A machine-learned model estimated all of the following values to approximate the stated functional; they are not calculations or measurements. Some random noise has been added.

Density functional theory with ML-predicted r²SCAN puts the minimum segregation energy (interface minus semiconductor interior, at the most favourable site) for an interface between Nb3Rh (relaxed from COD 1538197) and Si (001) containing phosphorus occupying one Si site (remark: an idealized interface) at -0.6 eV.
For a pair made of Ru on the N site and vanadium on the N site in sinoite (disilicon dinitride oxide), we find the ML-predicted HSE pair binding energy for neutral defects (energy cost of separating the pair) to be 0.3 eV.
The ML-predicted r²SCAN number for the interface segregation energy of fluorine at an interstitial site at the interface between NiZn and Si (001) (remark: an idealized interface) is -1.9 eV.
System: Mo_Zn-Al_i in zinc oxide; functional: ML-predicted HSE; binding energy (positive if they attract) (between neutral defects): about -0.5 eV.
The short answer is that the ML-predicted HSE association energy for neutral pair from neutral constituents (energy released on pairing) for substitutional P on the Y site paired with substitutional P on the Y site in cubic yttrium oxide is 2.1 eV.
With exchange and correlation described by ML-predicted r²SCAN, the separation energy per unit area (after relaxation, impurity kept on the side that minimizes the energy) for the interface between Mo (110) and Mo2N (001) (anti-anatase structure) containing hydrogen at a dose of 9.2e14 cm^-2 (remark: not checked against measurements) is 2.6 J/m².
If you need the binding energy (positive if they attract) (between neutral defects) for the complex formed by the H interstitial and a substitutional Hf impurity (H_i–Hf_Ge) in diamond-cubic Ge, ML-predicted HSE gives about 1.4 eV.
If you need the E_bind (neutral defects, positive = bound) for the Cᵢ-Hf_C complex in C (Fd3̄m), ML-predicted HSE gives 1.89 eV.
In the ML-predicted HSE description of the (Pt$_{Si}$–Mn$_{i}$) defect complex in Si, the binding energy of the complex (positive if bound) for neutral defects is 1.7 eV.
The ML-predicted HSE binding energy (positive if they attract) (between neutral defects) for the Cd_{Si}–Hf_{Ge} complex in zinc blende SiGe (an ordered alloy) is 0.7 eV.
[ML-predicted HSE] The pairing energy (positive if bound) for neutral defects for a nickel–platinum defect pair (Ni_{Si}–Pt_{Si}) in zinc-blende GeSi (atomically ordered alloy) is about 0.30 eV.
Here the E_b (energy cost of separating the pair) for neutral pair from neutral constituents for a complex of Fe at an interstitial site and a Re dopant on a Zr site in zircon-type ZrSiO4 is given by ML-predicted HSE as 4.9 eV.
For manganese occupying one W site and phosphorus at a site normally held by Se in adjacent positions in the WSe2 monolayer lattice, the neutral binding energy (referenced to the two isolated neutral defects, positive if pairing is favoured) at the ML-predicted HSE level of theory is about 0.87 eV.
The ML-predicted r²SCAN number for the relaxed separation energy per unit area of La2SiO5 (-101) (X1 oxyorthosilicate structure) coated with W (110), with fluorine impurities at 9.7e14 cm⁻² at the boundary (remark: not checked against measurements) is 0.7 J/m².
When a complex of a Sb-on-As substitution and a Sb-on-Al substitution in zinc-blende aluminum arsenide is treated with ML-predicted HSE, the association energy (neutral pair from neutral constituents, positive if bound) is about 0.60 eV.
With the ML-predicted r²SCAN functional, the energy of segregation (dopant at the optimal interface site minus dopant in the semiconductor) for a substitutional carbon atom located at the Si (001)/Cr boundary (remark: an idealized interface) works out to -0.65 eV.
The ML-predicted r²SCAN prediction for the relaxed work of separation of Y2Si2O7 (110) (thortveitite structure) coated with Pt3Sn (111), with 12.6 atoms of hydrogen per square nanometre at the boundary (remark: not checked against measurements) is 0.27 J/m².
Note on W (110) on B-terminated HfB2 (0001) (aluminium diboride structure) with hydrogen at a coverage of 0.33 ML trapped beneath the film (remark: this method has passed no lab check, and failed one on pairs that react): relaxed separation energy per unit area with ML-predicted r2SCAN+rVV10 is 4.7 J/m².
